Estimated by a model fitted to DFT

alpha-alumina, carbon interstitial adjacent to a chlorine substitutional on oxygen | estimated DFT-HSE06 | E<sub>b</sub> (Cl<sub>O</sub>[+1] + C<sub>i</sub>[-1] ⇌ (Cl<sub>O</sub>-C<sub>i</sub>)[0], positive means attraction): 0.93 eV
C-type yttrium oxide, hydrogen interstitial adjacent to the copper interstitial | estimated DFT-HSE06 | E<sub>b</sub> (neutral pair from neutral constituents, positive means attraction): 3.78 eV
HfSiO<sub>4</sub> (hafnium silicate) in I4<sub>1</sub>/amd, no. 141, silicon on the hafnium site adjacent to a niobium substitutional on silicon | surrogate DFT-HSE06 (remark: shallow levels aren't counted) | (+1/0) donor level above the valence band: 4.35 eV
CuAu-type InGaAs<sub>2</sub>, molybdenum substitutional on indium adjacent to indium on the gallium site, an ordered alloy | ML-DFT-HSE06 (remark: shallow levels aren't counted) | donor ionization energy (+1/0): 0.09 eV
zinc-blende ZnS in F-43m, no. 216, fluorine interstitial adjacent to the beryllium interstitial | ML-predicted DFT-HSE06 | E<sub>b</sub> (Be<sub>i</sub>[+2] + F<sub>i</sub>[-1] ⇌ (Be<sub>i</sub>-F<sub>i</sub>)[+1], positive means attraction): 1.37 eV
beta-gallium oxide in C2/m, no. 12, potassium substitutional on gallium adjacent to a calcium substitutional on gallium | surrogate DFT-HSE06 | E<sub>b</sub> (Ca<sub>Ga</sub>[0] + K<sub>Ga</sub>[0] ⇌ (Ca<sub>Ga</sub>-K<sub>Ga</sub>)[0], positive means attraction): 0.98 eV
zinc-blende gallium phosphide in F-43m, no. 216, copper interstitial adjacent to a zinc substitutional on gallium | surrogate DFT-HSE06 | E<sub>b</sub> (n-type limit, E<sub>F</sub> = E<sub>c</sub>, positive means attraction): 0.04 eV
monoclinic hafnium oxide, carbon interstitial adjacent to a sulfur substitutional on oxygen | ML-DFT-HSE06 (remark: shallow levels aren't counted) | (-3/-4) transition level above the valence band: 5.65 eV
hexagonal La2O3 in P-3m1, Sn on La's site next to interstitial Cr | estimated DFT-HSE06 | E<sub>b</sub> (Sn<sub>La</sub>[-1] + Cr<sub>i</sub>[0] ⇌ (Sn<sub>La</sub>-Cr<sub>i</sub>)[-1], positive means attraction): 0.86 eV
bixbyite In2O3 in Ia-3, S on O's site next to a vacancy of In | ML-estimated DFT-HSE06 (remark: shallow levels aren't counted) | (+1/-1) transition level above the valence band: 2.4 eV
HfZrO4 in Pc, W on Hf's site next to a vacancy of Hf, an ordered alloy | ML-DFT-HSE06 (remark: shallow levels aren't counted) | (-4/-5) transition level above the valence band: 5.26 eV
2H-tungsten diselenide, titanium substitutional on tungsten adjacent to a titanium substitutional on tungsten | surrogate DFT-HSE06 | E<sub>b</sub> (Ti<sub>W</sub>[0] + Ti<sub>W</sub>[0] ⇌ (Ti<sub>W</sub>-Ti<sub>W</sub>)[0], positive means attraction): 0.11 eV
alpha-calcium fluoride, sulfur substitutional on fluorine adjacent to an oxygen substitutional on fluorine | surrogate DFT-HSE06 (remark: shallow levels aren't counted) | acceptor ionization energy (0/-1): 5.17 eV
3C-silicon carbide, tantalum diffusing interstitially, +2 charge state | estimated DFT-HSE06 | migration barrier: 1.85 eV
low quartz (silica), carbon interstitial adjacent to an arsenic substitutional on silicon | ML-DFT-HSE06 (remark: shallow levels aren't counted) | (+2/+1) double donor level above the valence band: 0.96 eV
wurtzite ZnO in P63mc, Cl on O's site next to interstitial Ni | ML-predicted DFT-HSE06 | E<sub>b</sub> (n-type limit, E<sub>F</sub> = E<sub>c</sub>, positive means attraction): -0.01 eV
zinc-blende gallium arsenide, antimony substitutional on gallium adjacent to a nitrogen substitutional on arsenic | estimated DFT-HSE06 (remark: shallow levels aren't counted) | donor ionization energy (+1/0): 0.36 eV
Au in Fm-3m, Zr migration by the vacancy mechanism, fcc, on Au's site, paired with a vacancy of Au | ML-predicted DFT-r2SCAN | migration barrier: 1.11 eV
diamond cubic silicon, iron interstitial adjacent to substitutional platinum | ML-DFT-HSE06 (remark: shallow levels aren't counted) | (+1/0) donor level above the valence band: 0.46 eV
2H-molybdenum disulfide in P6<sub>3</sub>/mmc, no. 194, copper interstitial adjacent to a carbon substitutional on sulfur | ML-predicted DFT-HSE06 | E<sub>b</sub> (C<sub>S</sub>[-1] + Cu<sub>i</sub>[0] ⇌ (C<sub>S</sub>-Cu<sub>i</sub>)[-1], positive means attraction): 1.96 eV
β-Si3N4 in P63/m, Lu on Si's site next to Sb on Si's site | ML-DFT-HSE06 | E<sub>b</sub> (Lu<sub>Si</sub>[-1] + Sb<sub>Si</sub>[+1] ⇌ (Lu<sub>Si</sub>-Sb<sub>Si</sub>)[0], positive means attraction): 0.57 eV
h-BN in P63/mmc, Y on B's site next to interstitial Fe | ML-DFT-HSE06 | E<sub>b</sub> (neutral pair from neutral constituents, positive means attraction): 1.18 eV
tetragonal germanium dioxide, tellurium substitutional on oxygen adjacent to an arsenic substitutional on germanium | estimated DFT-HSE06 (remark: shallow levels aren't counted) | (+3/+2) triple donor level below the conduction band: 2.9 eV
zinc-blende ZnSe in F-43m, no. 216, selenium-site vacancy adjacent to a sulfur substitutional on selenium | ML-predicted DFT-HSE06 | E<sub>b</sub> (neutral pair from neutral constituents, positive means attraction): 0.15 eV